Predictions of a model fitted to DFT (not calculations):

CuU2P3 (P2/c), neutral Cu vacancy, Cu-rich; ML-r2SCAN; formation energy: 0.87 eV
CeK2Br4Cl2 (C2/m, monoclinic); ML-HSE06; estimated band gap: 2.61 eV
Au3Ba4Ge5 (P-6m2, hexagonal); ML-r2SCAN; estimated band gap: 0.00 eV
RuAu2Te3 (Pm, monoclinic); ML-r²SCAN+rVV10; G-modulus: 22.7 GPa
Ta4HfBa2O9 (P4/mmm, tetragonal); ML-r2SCAN; G-modulus: 128 GPa
NaLaSrSe2S (Cmcm, orthorhombic), sodium vacancy; ML-r²SCAN+rVV10 with HSE06 band edges (remark: further charges may be stable); acceptor ionization energy (0/-): 0.61 eV
Cd8Zn8OTe8Se7 (P1, triclinic); ML-r2SCAN; ε_∞ (r2SCAN): 7.54
MgZn2S3 (I-4m2); ML-r²SCAN+rVV10; m_h*: 1.09 m_e
single-layer α-In2Se3 (tetrahedral In down)/Rh(100) interface; ML-r²SCAN+rVV10 with HSE06 band edges (remark: this method failed a lab check); n-type barrier height: 0.14 eV
Sn3Ni4Mg4Ge (P-43m, cubic); ML-r2SCAN; G-modulus: 44.2 GPa
β-(AlxIn1−x)2O3 (x = 0.75)/β-(AlxGa1−x)2O3 (x = 0.375) heterostructure on β-Al1.5In0.25Ga0.25O3(001); an ML model of a dielectric-dependent hybrid+SOC (remark: this method failed a lab check); VBM of the first layer relative to the second layer: -0.12 eV
single-layer WSi2N4/Zr(0001) interface; ML-r²SCAN+rVV10 with HSE06 band edges (remark: this method failed a lab check); n-type barrier height: 0.41 eV
Ru2NdO5 (Pnma, orthorhombic); ML-r2SCAN (remark: 4f levels left out); estimated band gap: 0.00 eV
C6H4ZnTa2O10 (C2/c); ML-r²SCAN+rVV10; ΔE_f: -1.40 eV per atom
Sr3NTe (Pm-3m, cubic), (110) surface; an ML model of the study of adsorption in HSE06 (starting from r²SCAN's structures); CO adsorption energy (HSE06): -1.17 eV
bismuth(III) telluride (Bi2Te3) (R-3m, rhombohedral), (0001) surface; ML-r2SCAN; valence band maximum below the vacuum level: 5.58 eV
Rh13Ga10ZnScY (F-43m, cubic); ML-r2SCAN; free-carrier plasma frequency: 3.73 eV
Al3LuS6 (R3, rhombohedral), neutral sulfur vacancy, S-rich chemical potentials; ML-r²SCAN+D4; formation energy: 3.83 eV
Ba-122 (BaFe2As2) (P4/mmm, tetragonal), neutral barium vacancy, Ba-rich chemical potentials; ML-r2SCAN; formation energy: 3.25 eV
Li3NbO4(100) contacted by TiAl(110); ML-r²SCAN+rVV10 with HSE06 band edges (remark: this method failed a lab check); n-type barrier height: 0.98 eV
ordered Sr0.4Ca0.6 (Ibam, orthorhombic), neutral calcium vacancy, Ca-rich chemical potentials; ML-r2SCAN; formation energy: 0.76 eV
Hf3TeSe2 (P-62m), (10-10) surface; ML-r²SCAN+rVV10; E_surf: 1.46 J/m^2
BiRhCu2Se4 (Pmmm, orthorhombic); ML-r2SCAN; α_V/3 at 300 K: 10.3 ppm/°C
purple gold (AuAl2) (Fm-3m, cubic); ML-r²SCAN, from the Fermi surface; average Drude plasma frequency: 7.70 eV